All values below are estimates from a machine-learned model of what the named method would give, not calculations or measurements. Some random noise has been added.

At the ML-r²SCAN level, the segregation energy per atom (most stable interface position minus a position inside the semiconductor) for a single tellurium atom replacing Si at the PtGa2/SiGe(110) interface (remark: an idealized interface) is -2.20 eV.
For the association energy (neutral defects, positive means attraction) of Au on Ca's site next to Y on Ca's site in CaF2 (Fm-3m), ML-HSE yields 6.16 eV.
The vacancy-dopant cluster binding energy (amount by which the neutral cluster lies below all its isolated neutral parts) that ML-HSE assigns to a single Mg2AlV defect in diamond-cubic Ge (Fd-3m) is about 3.3 eV.
Estimated cumulative binding energy for a vacancy whose nearest neighbours include two Mg and two Ga in diamond-cubic germanium (remark: all defects neutral) (ML-HSE): 3.9 eV.
Density functional theory with ML-r²SCAN puts the dopant segregation energy (best interface site relative to the semiconductor interior, negative if the interface is preferred) for an interstitial hydrogen atom at the interface of Si(001) with an overlayer of YGa2 (remark: an idealized interface) at -1.3 eV.
The ML-HSE data give the association energy for neutral pair from neutral constituents (> 0 is attractive) for a zinc vacancy neighboring a nitrogen interstitial defect in zinc telluride (No. 216) as about 1.6 eV.
The ML-r²SCAN+rVV10 data give the relaxed separation work for Ga(010) on molybdenum disilicide-structured WSi2(101) with fluorine at a dose of 1.2e15 cm^-2 trapped beneath the film (remark: this method has passed no lab check, and failed one on pairs that react) as 0.34 J/m².
The ML-HSE E$_b$ for neutral pair from neutral constituents (positive = bound) for Al on In's site next to interstitial Au in zinc-blende InP (F-43m) is 0.46 eV.
Applied to the interface between La(111) and CrB-structured VB(101) containing chromium at a coverage of 1.00 ML (remark: not checked against measurements), ML-r²SCAN gives the relaxed interfacial work of separation as 2.9 J/m².
